Wherever a method is named below, the value is a machine-learned estimate of what it would give, not a calculation or measurement. Some random noise has been added.

For a pair of adjacent defects in monolayer MoSe2 comprising one Y atom in place of a host Mo atom and F on the Se sublattice (remark: all defects neutral), ML-HSE06 gives the defect-defect binding energy as about 2.5 eV.
For rhombohedral LaAlO3 containing Cl substituting for O and one Bi atom in place of a host O atom as nearest neighbours (remark: all defects neutral), the binding energy expected from ML-HSE06 is 3.54 eV.
For the neutral-pair binding energy (positive when the pair is more stable than its separate neutral parts) for substitutional Si on the Sc site in the first coordination shell of Bi substituting for Sc in Sc2O3 (Ia-3), the ML-HSE06 value is 1.29 eV.
Our ML-HSE06 estimate of the binding energy (neutral pair relative to its separate neutral parts, positive if bound) for the Li-on-W substitution and a single S vacancy in adjacent positions in the monolayer WS2 lattice is 1.6 eV.
[ML-HSE06] The defect-pair binding energy (all species neutral, positive for attraction) for the first-neighbour pair formed by a single La atom replacing Ga and an extra O atom between lattice sites in β-Ga2O3 is 0.4 eV.
For a defect pair in Y2O3 (Ia-3) with one Zr atom in an interstitial position next to a single Al atom replacing Y, the neutral complex binding energy expected from ML-HSE06 is 1.93 eV.
Density functional theory with ML-HSE06 puts the defect-pair binding energy for the Pd interstitial with N substituting for O as its nearest neighbour in monoclinic HfO2 (remark: all defects neutral) at about 4.05 eV.
The value we adopt for the ML-HSE06 neutral binding energy (referenced to the two isolated neutral defects, positive if pairing is favoured) of the defect formed when the Mg monovacancy captures the Pd_i defect in MgO (Fm-3m) is 7.8 eV.
Density functional theory with ML-HSE06 puts the pair binding energy (neutral charge states, negative if unbound) for an extra O atom between lattice sites as a nearest neighbour of one Ag atom in an interstitial position in CdTe at about 1.30 eV.
For the pair binding energy (energy of the isolated neutral defects minus that of the neutral pair) of BAs with C at an interstitial site sitting right next to Zn occupying one B site, ML-HSE06 yields 1.0 eV.
At the ML-HSE06 level, the neutral binding energy (referenced to the two isolated neutral defects, positive if pairing is favoured) for the nearest-neighbour configuration of As at a site normally held by Sn and the W_i defect in rutile SnO2 is 1.7 eV.
The entry for an interstitial Ag atom and one Sc atom in an interstitial position in adjacent positions in the GaP lattice records the ML-HSE06 binding energy (separated minus paired, all defects neutral) as about 0.59 eV.
In the case of an adsorbed Ti atom and a single Au adatom side by side in monolayer MoTe2, the neutral complex binding energy from ML-HSE06 is 1.8 eV.
ML-HSE06 puts the pair stabilization energy (energy saved by combining two neutral defects into a neutral complex) for the nearest-neighbour configuration of the Bi_W substitutional defect and a single Ni atom replacing W in monolayer WS2 at 1.3 eV.
